ML Bi2Te3 contacted by TiC(100) by ML-r²SCAN+rVV10 with HSE06 band edges (remark: this method failed a lab check) → electron barrier -0.48 eV
(001) SrSbInSe3 surface (Cmcm), from the bulk band edges by ML-HSE → ionization energy 4.76 eV
Mg2CaC6O6N6 (R-3), (01-12) surface, from the bulk band edges by ML-r²SCAN → ionization energy 7.41 eV
NbAs2S8 (P-4n2) by ML-r²SCAN → electron effective mass 1.99 electron masses